Surrogate-model predictions

Within ML-predicted HSE06, a vacancy of C next to interstitial N in diamond is found to have a binding energy of the -2 complex of 4.83 eV.
Within ML-estimated HSE06, Cu substituting for Zr next to substitutional Fe on the Hf sublattice in Hf0.5Zr0.5O2 in hafnia's polar orthorhombic form, with Hf and Zr in alternate (001) planes is found to have an energy lowering upon pairing, Cu_Zr(0) + Fe_Hf(0) → Cu_Zr–Fe_Hf(0) of 0.61 eV.
Within ML-estimated HSE06, the Si_O-Cr_i complex in bixbyite In2O3 is found to have a E_B (neutral) of 1.95 eV.
The F_C-S_C complex in 4H-SiC was studied in ML-HSE06, where its binding energy (positive if they attract) (F_C(-1) + S_C(0) → F_C–S_C(-1)) equals 1.66 eV.
The nearest-neighbour configuration of Zn occupying one Zr site and B on the Zr sublattice in baddeleyite (ZrO2) was studied in estimated HSE06, where its defect-pair binding energy for B_Zr(+1) + Zn_Zr(+1) → B_Zr–Zn_Zr(+2) equals 1.19 eV.
Carbon substituting for hafnium paired with tantalum in place of one hafnium atom in monoclinic HfO2 (P21/c) was studied in ML-estimated HSE06, where its association energy for C_Hf(0) + Ta_Hf(+1) → C_Hf–Ta_Hf(+1) equals 0.54 eV.
The V_N defect as a nearest neighbour of substitutional S on the N site in β-Si3N4 was studied in surrogate HSE06, where its binding energy (positive if they attract) (between neutral defects) equals 3.32 eV.
A nearest-neighbor pair of Re replacing a Ga atom and Li on the Ga site in beta-Ga2O3 was studied in ML-estimated HSE06, where its binding energy (positive if they attract) (Li_Ga(-1) + Re_Ga(+3) → Li_Ga–Re_Ga(+2)) equals 2.41 eV.
Se on N's site next to interstitial Cl in orthorhombic Si2N2O was studied in ML-HSE06, where its binding energy of the complex formed via Se_N(-1) + Cl_i(-1) → Se_N–Cl_i(-2) equals 0.52 eV.
N on As's site next to Re on Ga's site in zinc-blende GaAs was studied in estimated HSE06, where its binding energy (Fermi level at mid-gap) equals 0.35 eV.
Zr occupying one In site directly beside an interstitial H atom in CuAu-type InGaAs2 (an ordered alloy) was studied in ML-estimated HSE06, where its binding energy with pair and constituents neutral equals 0.08 eV.
Within ML-HSE06, an Ag_Si substitution next to an O_i interstitial in diamond cubic Si is found to have a pair binding energy (Ag_Si(0) + O_i(0) → Ag_Si–O_i(0)) of 0.5 eV.
Within estimated HSE06, the I_P-Mg_In pair in zinc-blende InP is found to have a binding energy at E_F = the conduction band's bottom of 0.69 eV.
Within ML-HSE06, the F_i-F_i complex in cubic BN is found to have a binding energy (positive if they attract) (F_i(-1) + F_i(0) → F_i–F_i(-1)) of 1.39 eV.
Within surrogate HSE06, a vacancy on the lanthanum site next to a Ni_i interstitial in A-type La2O3 is found to have a pair binding energy (v_La(-1) + Ni_i(+2) → v_La–Ni_i(+1)) of 2.12 eV.
Mo on Al's site next to interstitial Mn in α-Al2O3 was studied in surrogate HSE06, where its binding energy (positive if they attract) (Mo_Al(+2) + Mn_i(+2) → Mo_Al–Mn_i(+4)) equals -1.16 eV.